Machine-learning estimates, not calculations

1. 4H-SiC, complex of Ge in place of one Si atom and a Ti atom occupying a C site: ML-HSE06 association energy for Ge_Si(0) + Ti_C(+1) → Ge_Si–Ti_C(+1) 0.2 eV